Compound & Theory & Remark & Result \\
\hline
a-Er2Zr2O7/GaN & ML-r2SCAN with hybrid band edges & a learned potential made the glass; this method failed a lab check; 4f levels left out & ΔEc (Er2Zr2O7 minus GaN) 1.47 eV \\
a-Y0.9Ge0.1O1.55/GaN & ML-r2SCAN with hybrid band edges & a learned potential made the glass; this method failed a lab check & ΔEc (Y0.9Ge0.1O1.55 minus GaN) 1.42 eV \\
a-Sr0.6Be0.4O/SiGe & ML-r2SCAN with hybrid band edges & a learned potential made the glass; this method failed a lab check & ΔEc (Sr0.6Be0.4O1 minus SiGe) 1.84 eV \\
a-Nb0.5Zr0.5O1.37N0.59/4H-SiC & ML-r2SCAN with hybrid band edges & a learned potential made the glass; this method failed a lab check & ΔEc (Nb0.5Zr0.5O1.37N0.59 minus 4H-SiC) -0.81 eV \\
a-Ti0.7Hf0.3O2/Si & ML-r2SCAN with hybrid band edges & a learned potential made the glass; this method failed a lab check & ΔEc (Ti0.7Hf0.3O2 minus Si) 0.28 eV \\
amorphous CaMgO2 on GaP & ML-r2SCAN with hybrid band edges & a learned potential made the glass; this method failed a lab check & ΔEc (CaMgO2 minus GaP) 0.92 eV \\
a-TaLaO4/single-layer WSe2 & ML-r2SCAN with hybrid band edges & a learned potential made the glass; this method failed a lab check & ΔEc (TaLaO4 minus WSe2) 1.96 eV \\
a-N2Si2O9/4H-SiC & ML-r2SCAN with hybrid band edges & a learned potential made the glass; this method failed a lab check & ΔEc (N2Si2O9 minus 4H-SiC) 2.35 eV \\